Estimates, from a fitted model

Columns: ML-estimated low-frequency dielectric constant; ML-estimated total thermal conductivity [W/(m K)]; ML-estimated band gap [eV]; ML-estimated bulk modulus [GPa]; ML-estimated Debye θ [K]
Cd7Te8Hg = 11, 1.4, 1.0, 41, 155
Hf3ZrO8 = 21, 4.7, 5.3, 190, 492
Sc6Zn4O13 = 13, 9, 4.9, 170, 571
NaNdGeO4 = 12, 2.6, 5.0, 90, 409
Au4Ba2K14La4O21 = 12, 1.1, 2.5, 55, 278
BaZr(SeO3)3 = 18, 1.3, 4.7, 37, 277
TaTiInO6 = 37, 4.9, 3.5, 190, 517
SrZr(PO4)2 = 10, 3.0, 5.7, 67, 467
Mo2CCl8 = 4.9, 1.9, 2.0, 15, 180
NaBa4As3O12 = 13, 1.7, 5.0, 71, 339
Ba6Sr3Ta8O29 = 38, 1.5, 3.9, 110, 368
Cl2O5 = 5.4, 2.2, 4.5, 11, 206
Sr4PrAs3O10 = 12, 1.3, 3.7, 66, 334
CaCu3Ti4Se0.96S11.04 = 43, 1.1, 0.39, 90, 348
NiSr(CrO4)2 = 8, 2.8, 1.5, 61, 373
LaSbO4 = 15, 3.8, 4.0, 110, 384